As₃P₃W₄O₂₄ (P1, no. 1) by ML-r2SCAN+U -> formation energy -2.0 eV per atom
Tm2(C2O4)3·6H2O (P-1) by ML-r2SCAN+rVV10 -> hole mass 11 m_e
AlInN₂ (Pmc2₁, no. 26), Liᵢ defect by ML-DD-RSH-CAM (remark: further charges may be stable) -> transition level above valence band (+1/0) 2.9 eV
Nb₃Ta₃Mg₆N₁₀ (R3m, no. 160) by ML-r2SCAN, quasi-harmonic to first order -> mean linear thermal expansion at 300 K by r2SCAN 7 10⁻⁶/K
K₂SO₄(001)/MgSe(100) by ML-r2SCAN+rVV10 with HSE06 band edges -> valence offset (film less substrate) -3.4 eV
(PH4)2NpF7 (P21/c), (001) surface, from the bulk band edges by ML-r2SCAN+rVV10 -> ionization potential 5.2 eV
a-Ga₀.₅Si₀.₅O₁.₂₇N₀.₃₂/GaN insulator-semiconductor interface by ML-r2SCAN with hybrid band edges (remark: a learned potential made the glass; this method failed a lab check) -> electron barrier 1.8 eV
Al₃LaBr₁₂ (P3₁21, no. 152) by ML-r2SCAN+rVV10 -> hole mass 13 m_e
ZnCr8Ga3Cu12 (P-3m1) by ML-r²SCAN -> bulk modulus 130 GPa
amorphous SiO2/HfO2 with an oxide layer of 75% Li and 25% Pb by ML-r²SCAN (remark: a learned potential made the glass; this method failed a lab check; the HfO2 is largely crystalline) -> threshold shift -0.99 V
tricopper silicide (P6₃/mmc, no. 194) by ML-r²SCAN -> plasma frequency 7.2 eV
In8Ga24O47Po (P1) by ML-HSE06 -> predicted band gap 1.4 eV
BiGd₃O₇ (Cmcm, no. 63) by ML-r2SCAN, quasi-harmonic to first order -> mean linear thermal expansion at 300 K by r2SCAN 8 10⁻⁶/K
NbSi on amorphous ZrO2 with 4.5 O/nm² between them by ML-r²SCAN (remark: a learned potential made the glass; this method failed a lab check) -> effective work function 4.2 eV
WN(0001)/LaGdO₃(001) [Pnma] by ML-r2SCAN+rVV10 (remark: this method failed a lab check) -> work of separation 2.9 J/m²
glassy hafnium silicon oxynitride (Si/(Hf+Si) = 0.21, N/(N+O) = 0.29) by ML-r2SCAN with HSE06's shift (remark: a learned potential made the glass; this method failed a lab check) -> predicted Tauc gap 3.9 eV